Surrogate-model predictions

{"formula": "Pd(001) on Mo2C(110) (ζ-Fe2N structure)", "xc": "estimated r2SCAN+rVV10", "remark": "this method has passed no lab check, and failed one on pairs that react", "separation work [J/m^2]": 4.21}
{"formula": "P-3m1 Sb2Te(0001) on P63/mmc Hf(0001)", "xc": "estimated r2SCAN+rVV10", "ideal work of separation (W_sep) [J/m^2]": 1.9}
{"formula": "Pm3̄m YZn(110)/Cmcm CaAg(111) interface", "xc": "estimated r2SCAN+rVV10", "ideal work of separation (W_sep) [J/m^2]": 1.64}
{"formula": "Fm-3m Rh(111) on I4/mcm Mo5Ge3(100)", "xc": "estimated r2SCAN+rVV10", "ideal work of separation (W_sep) [J/m^2]": 3.55}
{"formula": "Pm3̄m Ti₃AlN(100)/Fm3̄m ZrN(100) interface", "xc": "estimated r2SCAN+rVV10", "ideal work of separation (W_sep) [J/m^2]": 2.17}
{"formula": "Fm3̄m PtIn₂(111)/P6₃/m Sr₃GaN₃(0001) interface", "xc": "estimated r2SCAN+rVV10", "remark": "this method failed a lab check: work of separation", "ideal work of separation (W_sep) [J/m^2]": 1.64}
{"formula": "P3₁21 GaAsO₄(0001)/R3̄m Ba₃P₂O₈(0001) interface", "xc": "estimated r2SCAN+rVV10", "ideal work of separation (W_sep) [J/m^2]": 1.17}
{"formula": "Fm-3m KH(110) on P4/nmm SnO(001)", "xc": "estimated r2SCAN+rVV10", "ideal work of separation (W_sep) [J/m^2]": 0.22}